# ML estimates for known or invented materials (not calculations)

[ML-r2SCAN+rVV10 with HSE06 band edges] Cu(001) in contact with LaGaO3(120): n-type barrier height = 2.34 eV
[ML-r2SCAN+rVV10 with HSE06 band edges] single-layer MoTe2/graphite interface (remark: this method failed a lab check): n-type barrier height = 0.85 eV
[ML-r2SCAN0] YWO4 in #2: static k value = 16.5
[ML-DFT-r2SCAN] Nb4In3GaO16 in Cmm2: B0 = 200 GPa
[ML-r2SCAN+rVV10] BNH4(001) slab in #59: VBM depth below vacuum = 6.54 eV
[ML-r2SCAN+rVV10] Ca2MnCl6 in P-31m: electron effective mass m* = 4.8 m_0
[ML-DFT-r2SCAN] AgReO3(01-18) slab in #167: electron work function = 4.79 eV
[ML-r2SCAN+rVV10] Rb2Li3B3As6 in #19: B0 = 24.2 GPa
[ML-r2SCAN with HSE06 band edges] β-Ga2O3(001) contacted by Au2Bi (remark: this method failed a lab check): n-type barrier height = 1.00 eV
[ML-r2SCAN+rVV10] Cu2Al2Te3S in #5: electron effective mass m* = 0.29 m_0
[ML-r2SCAN with HSE06 band edges] O-terminated diamond(001) contacted by MoPt2Si3 (remark: this method failed a lab check): n-type barrier height = 2.87 eV
[ML-DFT-r2SCAN] Zr3Mn2Zn in #123: shear modulus = 40.5 GPa
[an ML model of the study of adsorption in HSE06+D4 (starting from r2SCAN's structures)] Mo2CTe in P63/mmc, (10-11) surface: E_ads(H) from HSE06+D4 = -0.77 eV
[ML-r2SCAN with HSE06 band edges] InAs(001) contacted by LaB6 (remark: this method failed a lab check): n-type barrier height = -0.52 eV
[ML-DFT-r2SCAN] MgBeGe2N4 in #31: shear modulus = 114 GPa
[ML-DFT-r2SCAN] TaZnCo in Imma: ħω_p = 3.22 eV
[ML-DFT-r2SCAN] a-Al2O3-Lu2O3-Nb2O5 (22 mol% Lu2O3 and 12 mol% Nb2O5, balance Al2O3) (remark: a learned potential made the glass): zero-frequency dielectric constant = 11.6
[ML-HSE06 + spin-orbit coupling] AlP/AlAsSb (18.75% Sb) heterojunction on GaAs(001) (remark: this method failed a lab check): conduction band lineup (AlAs0.8125Sb0.1875 measured from AlP) = 0.40 eV
[ML-r2SCAN+rVV10] HgBeTe2 in Cm: valence-band hole effective mass = 0.38 m_0
[ML-r2SCAN with HSE06's shift] a-SnO2-SiO2-GeO2 (26 mol% SiO2 and 24 mol% GeO2, balance SnO2) (remark: a learned potential made the glass; this method failed a lab check): predicted Tauc gap = 3.20 eV
[ML-r2SCAN+rVV10] RuTeSe in #82: predicted bandgap energy = 0.44 eV
[ML-DFT-r2SCAN] Mg5Zr3F22 in #147: B0 = 75 GPa
[ML-r2SCAN+rVV10] ZnIr2S4 in #227 (remark: without LO-TO splitting): highest Γ-point phonon frequency = 415 cm-1
[ML-HSE06 + spin-orbit coupling] InP/Ga0.71875Ge0.1875Sn0.09375 heterojunction on Si(001) (remark: this method failed a lab check): valence band lineup (InP measured from Ga0.71875Ge0.1875Sn0.09375) = -0.89 eV
[ML-DFT-r2SCAN] Al3ZnCo12C2 in #8: heat of formation = -0.04 eV per atom
[ML-r2SCAN+rVV10] ZnGa2HfS6 in #15: valence-band hole effective mass = 1.03 m_0
[ML-r2SCAN+rVV10] amorphous Si64B36 oxynitride with 35% N (remark: a learned potential made the glass): density = 2.31 g/cm3
[ML-r2SCAN+rVV10] two-layer TaSiTe3 slab (remark: this method failed a lab check): work of adhesion = 0.321 J m-2
[ML-DFT-r2SCAN] BaIn2Si4(010) slab in #36: surface energy γ = 0.70 J m-2
[ML-DFT-r2SCAN] Hf2TaNbAl2O12 in #4: heat of formation = -3.35 eV per atom
[ML-DFT-r2SCAN] Tl3Co on amorphous Al2O3 with 4.5 O/nm² between them (remark: a learned potential made the glass; this method failed a lab check): Φm,eff = 4.70 eV
[ML-r2SCAN+rVV10] a-Sb56Se23Te21 (remark: a learned potential made the glass): Young modulus = 24.1 GPa